ML estimates for real and hypothetical materials.

two-layer Ti2SbTe2 by ML-r2SCAN+rVV10 (remark: this method failed a lab check) → work of adhesion 0.38 J m-2
diamond(111)–ZrGe2 interface by ML-r2SCAN with HSE06 band edges (remark: this method failed a lab check) → barrier height Φ_Bn 3.9 eV
interface between Tl(0001) and Al2O3(11−20) (corundum type) by ML-r2SCAN+rVV10 (remark: this method failed a lab check) → interfacial work of separation 0.5 J m-2
Mo(110)/single-layer MoS2 junction by ML-r2SCAN+rVV10 → rigid work of separation 1.9 J m-2
TaTiCuO5 (C2/m, no. 12) by ML-r2SCAN → modulus of elasticity in shear 32 GPa
Ta4Nb3Au2 (C2/m) by ML-r2SCAN → predicted E_g 0.0 eV
HgSnCdSe4 (151) surface (Aea2, no. 41) by ML-r2SCAN → ionization potential 5.9 eV
Nb3Ca3Sr2O13 (P-1, no. 2) by ML-r2SCAN+U → predicted E_g 1.7 eV
PbZrO3/Ba0.5Sr0.5ZrO3 on Ba0.5Pb0.5TiO3(001) by an ML model of a dielectric-dependent hybrid + spin-orbit coupling (remark: this method failed a lab check) → ΔE_v (first layer relative to the second layer) 1.3 eV
Sr2As4WS3O24 (P21/c) by ML-r2SCAN → high-frequency dielectric constant 2.9
amorphous SiO2/HfO2 with a mixed-oxide dipole layer (50% La, 50% W) by ML-r2SCAN (remark: a learned potential made the glass; this method failed a lab check; the HfO2 is largely crystalline) → change in threshold voltage -0.42 V
ZnMgBaSb2 (Pnma, no. 62), temperature: 300 by ML-r2SCAN+rVV10 → average lattice thermal conductivity κ_L at 300 K without isotope scattering (Boltzmann transport equation, r2SCAN) 1.2 W m⁻¹ K⁻¹